Estimates for ideal, clean interfaces

Q: What does surrogate r2SCAN+rVV10 give for Fm-3m ScSe(100) on Fm-3m Pb(110)?
A: The ideal work of separation is 0.6 J m⁻².

Q: What does surrogate r2SCAN+rVV10 give for Mo (110)/NiGe (111) (remark: this method has passed no lab check, and failed one on pairs that react)?
A: The ideal work of separation is 4.1 J m⁻².